Estimates for ideal, clean interfaces

estimated r2SCAN+rVV10 gives Fd-3m La2Sn2O7(100) on top of Fm-3m CdO(100) a work of separation of 1.12 J/m².

estimated r2SCAN+rVV10 gives Cmcm ScGe2(010) on top of P-43m Cu3VS4(100) (remark: this method failed a lab check: work of separation) a work of separation of 1.86 J/m².

estimated r2SCAN+rVV10 gives Fm-3m Au(110) on top of P6/mmm YB2(10-11) a work of separation of 2.78 J/m².

estimated r2SCAN+rVV10 gives P63/mmc V2AlC(0001) on top of C2/c BiVO4(11-1) (remark: this method failed a lab check: work of separation) a work of separation of 2.75 J/m².

estimated r2SCAN+rVV10 predicts that P6/mmm SrPd5(0001) on top of P21 Te2O5(001) (remark: this method failed a lab check: work of separation) has a work of separation of 1.48 J/m².

estimated r2SCAN+rVV10 gives P-62m Pd2Si(0001) on top of I41/amd NbBO4(100) (remark: this method failed a lab check: work of separation) a work of separation of 1.25 J/m².

estimated r2SCAN+rVV10 gives Pm-3m MgPd(110) on top of Cmcm TiSi2(021) a work of separation of 2.42 J/m².

estimated r2SCAN+rVV10 predicts that P4/mmm MnPt(110) on C2/c LaNbO4(010) (remark: this method failed a lab check: work of separation) has a work of separation of 1.27 J/m².

estimated r2SCAN+rVV10 gives I41md TaP(101) on P-6m2 WC(11-20) a work of separation of 3.73 J/m².

estimated r2SCAN+rVV10 gives Cu(111) on AlF3(10−10) (rhombohedral trifluoride structure) (remark: this method failed a lab check: a work of adhesion's change between two substrates) a work of separation of 0.23 J/m².

estimated r2SCAN+rVV10 gives Pm-3m HoHg(100) on P21/m V2O5(001) (remark: this method failed a lab check: work of separation) a work of separation of 4.43 J/m².

estimated r2SCAN+rVV10 gives I41/amd Mo2N(001) on C2/m Sr2Ru3O10(100) a work of separation of 2.49 J/m².

estimated r2SCAN+rVV10 predicts that Pm-3n Nb3Ge(100) on top of Fm-3m NaI(100) (remark: this method failed a lab check: work of separation) has a work of separation of 0.61 J/m².

estimated r2SCAN+rVV10 gives the Pd(111)/ζ-Fe2N-type W2C(111) interface (remark: this method has passed no lab check, and failed one on pairs that react) a work of separation of 4.03 J/m².

estimated r2SCAN+rVV10 predicts that the Pt3Sn(111)/rutile-type SnO2(100) interface (remark: this method failed a lab check: a work of adhesion's change between two substrates) has a work of separation of 1.26 J/m².

estimated r2SCAN+rVV10 gives Pbam Y4C5(100) on top of I41/a SrWO4(001) (remark: this method failed a lab check: work of separation) a work of separation of 1.15 J/m².

estimated r2SCAN+rVV10 predicts that P-62m TaN(10-11) on top of C2/m NbAs2(20-1) has a work of separation of 2.21 J/m².

estimated r2SCAN+rVV10 predicts that I4/mmm Rb2HgO2(101) on top of P-62m CaAgAs(10-10) has a work of separation of 1.24 J/m².

estimated r2SCAN+rVV10 predicts that Fm-3m RbCl(100) on top of Fm-3m NaI(100) has a work of separation of 0.32 J/m².

estimated r2SCAN+rVV10 gives P6/mmm SrPd5(0001) on top of Pnma Fe3C(010) a work of separation of 4.36 J/m².

estimated r2SCAN+rVV10 predicts that Pm-3m FeNi3(100) on top of Fm-3m Al(111) has a work of separation of 4.65 J/m².

estimated r2SCAN+rVV10 predicts that Im-3m V(110) on top of P63/mmc Mg(10-11) has a work of separation of 2.63 J/m².

estimated r2SCAN+rVV10 predicts that Fd-3m MgAl2O4(110) on top of Pm-3m RbGeI3(110) has a work of separation of 0.61 J/m².

estimated r2SCAN+rVV10 predicts that R-3m RbLaS2(10-14) on top of Fddd BaAu2P4(001) has a work of separation of 0.64 J/m².